Machine-learning estimates:

Within ML-DD-RSH-CAM, Ga on Ge's site in TiPtGe (F-43m) (remark: further charges may be stable) is found to have an ε(+1/0) − E_v of 0.01 eV.